Surrogate-model predictions

At the ML-predicted HSE06 level, a vacancy of Hf next to interstitial Mn in HfO2 in Pca21 shows a binding energy (V_Hf²⁻ + Mnᵢ²⁺ → (V_Hf-Mnᵢ)⁰, positive = bound) of 5.32 eV. At the ML-HSE06 level, substitutional carbon on the aluminum site complexed with substitutional lutetium on the aluminum site in α-Al₂O₃ in R3̄c, #167 (remark: shallow levels aren't counted) shows a (3-/4-) level's depth below the conduction band minimum of 1.47 eV.